ML estimates (not simulated directly):

Q: What does ML-r²SCANh give for triclinic Al2Ge2O7 (space group P1, no. 1)?
A: The static dielectric constant is 7.7.

Q: What does ML-r²SCANh give for trigonal Lu3V2Ag3Te8 (space group P-3m1, no. 164)?
A: The static dielectric constant is 17.2.

Task: estimate the ML-r2SCAN meta-GGA result for monoclinic CoGeF6 (space group Cc, no. 9).
Answer: static dielectric constant 5.46

Q: What does ML-r2SCAN meta-GGA give for monoclinic SiHgAu2Se4S3 (space group P2_1/c, no. 14)?
A: The static dielectric constant is 10.6.

Task: estimate the ML-r2SCAN meta-GGA result for Li3Zn3GaAs4 (space group P-43m).
Answer: static dielectric constant 18.7

Task: estimate the ML-r²SCAN+U and HSE06 result for monoclinic Bi2InCrS6 (space group P2_1/c, no. 14).
Answer: static dielectric constant 41.9

Task: estimate the ML-r²SCANh result for hexagonal Be2SiGeN4 (space group P6_3/m, no. 176).
Answer: static dielectric constant 8.2

Task: estimate the ML-r²SCAN+rVV10 and HSE06 result for trigonal CeMgI6 (space group P-31m, no. 162).
Answer: static dielectric constant 8.8

Q: What does ML-r2SCAN meta-GGA give for monoclinic GeAs2O7 (space group Pm, no. 6)?
A: The static dielectric constant is 7.4.

Q: What does ML-r²SCAN+rVV10, with HSE06's ε∞ give for rhombohedral Sr6LiCa3SClO12 (space group R-3m, no. 166)?
A: The static dielectric constant is 15.2.

Task: estimate the ML-r²SCAN+U, with HSE06's ε∞ result for Lu4Bi6Pd3O18 (space group Fd-3m).
Answer: static dielectric constant 29.9

Q: What does ML-r2SCAN meta-GGA give for orthorhombic MgLu2Te4 (space group Imma, no. 74)?
A: The static dielectric constant is 15.2.